Formula & Symmetry & Theory & σ$_{abs}$/V for a small spherical nanoparticle in water at λ = 700–1350 nm [μm²/μm³] \\
\hline
Ni$_{2}$Pt$_{3}$Au & P4/mmm, no. 123 & ML-r²SCAN & 3.1 \\
Nd$_{3}$Pd$_{20}$As$_{6}$ & Fm$\bar{3}$m, no. 225 & ML-r²SCAN & 6.5 \\
Ti$_{3}$NiO & I4/mcm, no. 140 & ML-r²SCAN & 5.1 \\
Mg$_{4}$Zn$_{5}$ & Cmmm, no. 65 & ML-r²SCAN & 1.9 \\
NiAg$_{2}$As$_{4}$Pd$_{17}$ & P3m1, no. 156 & ML-r²SCAN & 4.5 \\
CaAu$_{8}$Ga$_{2}$ & C2/m, no. 12 & ML-r²SCAN & 3.3 \\
In$_{2}$Ir$_{2}$Si$_{3}$ & P3m1, no. 156 & ML-r²SCAN & 6.5 \\
Y$_{3}$ScCu$_{4}$ & P4/mmm, no. 123 & ML-r²SCAN & 7.3 \\
La$_{2}$RhAg$_{7}$ & P$\bar{4}$m2, no. 115 & ML-r²SCAN & 5.5 \\
Ti$_{2}$Ni$_{3}$Ge$_{4}$ & Cmce, no. 64 & ML-r²SCAN & 5.0 \\
Nb6MgPt & Pm-3 & ML-r²SCAN & 3.0 \\
Li$_{2}$CaLaZn$_{4}$Cu$_{2}$Ni$_{2}$ & P2$_{1}$/m, no. 11 & ML-r²SCAN & 4.6 \\
La$_{4}$PtBiO & I4mm, no. 107 & ML-r2SCAN+rVV10 & 8.6 \\
La$_{24}$Zn$_{7}$Ga$_{8}$Sn & R$\bar{3}$m, no. 166 & ML-r²SCAN & 4.2 \\
Ba2Ca2Te3Si5 & P-6m2 & ML-r²SCAN & 7.4 \\
Sr2PuReO6 & Fm-3m & ML-r2SCAN+U & 8.5 \\
Pd$_{2}$AgNi$_{3}$ & P4/mmm, no. 123 & ML-r²SCAN & 3.4 \\
Nb$_{2}$WSe$_{4}$ & C2/m, no. 12 & ML-r²SCAN & 5.1 \\
Sc$_{3}$VRu$_{4}$ & P4/mmm, no. 123 & ML-r²SCAN & 4.6 \\
Mn8Nb2PdRh & F-43m & ML-r²SCAN & 3.2 \\
Mg$_{16}$Si$_{7}$C & P3m1, no. 156 & ML-r²SCAN & 1.3 \\
SnSe (tin monoselenide) & Fm$\bar{3}$m, no. 225 & ML-r²SCAN & 2.1 \\
Sr$_{3}$SnO & Imma, no. 74 & ML-r2SCAN+rVV10 & 3.4 \\
Y$_{3}$Ag$_{4}$Hf$_{4}$ & Immm, no. 71 & ML-r²SCAN & 5.5 \\